Compound  Space group  Method  Minimum unscreened plasma energy over polarizations [eV]
Ag2Ga3AlLa6  P-3m1, No. 164  ML-r2SCAN meta-GGA  2.01
Fe4Zr3Ge4  Immm, No. 71  ML-r2SCAN meta-GGA  1.81
Be2CuPt  Fm-3m, No. 225  ML-r2SCAN meta-GGA  7.61
Ga6Mn  P4/nbm, No. 125  ML-r2SCAN meta-GGA  3.65